Rough figures, taken from calculations and perturbed at random.

For the YF₃(111)/Ir(111) interface, approximate r2SCAN+rVV10 with HSE06 band edges gives the Ec − EF at the interface as 4.51 eV.
Our approximate r2SCAN+rVV10 with HSE06 band edges estimate of the Ec − EF at the interface for the rutile-structured GeO₂(100)/Ag(111) interface is -0.38 eV.
What does approximate r2SCAN+rVV10 with HSE06 band edges give for the Ec − EF at the interface of the β-gallia-structured Al₂O₃(100)/Sn(100) interface? 2.84 eV.
Approximate r2SCAN with HSE06 band edges Ec − EF at the interface for the interface between La and In₂AsP(110) (remark: this method failed a lab check: a barrier's change between two contacts on one III–V crystal; this method failed a lab check: a barrier's change between two nitrides or other such compounds on Si or Ge): 0.01 eV.
As for amorphous Si1O0.44N1.04 on GaP (remark: a learned potential made the glass; this method failed its lab check), the electron injection barrier with approximate r2SCAN with hybrid band edges comes out at about 2.1 eV.
With approximate r2SCAN+rVV10 with HSE06 band edges, the Ec − EF at the interface for monoclinic MoO₂(101̄) on a chalcopyrite AgAlTe₂(101) substrate (remark: this method failed a lab check: a barrier's change between two metals on one substrate) is about 1.4 eV.
Here the Ec − EF at the interface for the MgF₂(100)/Au(001) interface is given by approximate r2SCAN+rVV10 with HSE06 band edges as about 2.8 eV.
